In place of calculations or measurements, all entries below give a machine-learned model's estimate of what the named method would yield. Some random noise has been added.

For the Cr_i defect placed at the La-on-Ge(111) interface (remark: an idealized interface), the segregation energy (minimum dopant energy over interface sites minus its energy within the semiconductor) expected from ML-predicted r2SCAN is about -3.7 eV.
Note that the ML-predicted r2SCAN segregation energy (energy change on moving the dopant from inside the semiconductor to its most stable interface site) for an interstitial Ni atom placed at the Mo8P5-on-Ge(001) interface (remark: an idealized interface) is -2.5 eV.
The ML-predicted r2SCAN result for the interfacial dopant segregation energy of the H interstitial at the amorphous Zr0.9Y0.1O1.95/Si(001) interface (remark: an idealized interface; a learned potential made the glass) is about -1.2 eV.
Checked the ML-predicted r2SCAN energy of segregation (dopant at the optimal interface site minus dopant in the semiconductor) for a single Cu interstitial at the buried interface of amorphous Ho2Si2O7-covered Si(001) (remark: an idealized interface; a learned potential made the glass) and got -1.3 eV.
[ML-predicted r2SCAN] The best-site segregation energy (interface minus semiconductor interior) for substitutional Sb on the Si site at the boundary between Si(110) and a film of TaB (remark: an idealized interface) is -1.0 eV.
We consider Te on a host lattice site in the interfacial region of Mo2C (ζ-Fe2N type)/SiGe(001) (remark: an idealized interface), for which the ML-predicted r2SCAN segregation energy (energy change on moving the dopant from inside the semiconductor to its most stable interface site) is -1.7 eV.
The segregation energy (best interface site versus semiconductor bulk, negative values favour pile-up) obtained with ML-predicted r2SCAN for the V3Pd/Ge(110) heterointerface hosting an interstitial Fe atom (remark: an idealized interface) is -2.53 eV.
With ML-predicted r2SCAN, the interfacial dopant segregation energy for a single B atom replacing Ge at the junction of YPb3 (relaxed from COD 1522335) and Ge(001) (remark: an idealized interface) is -1.1 eV.
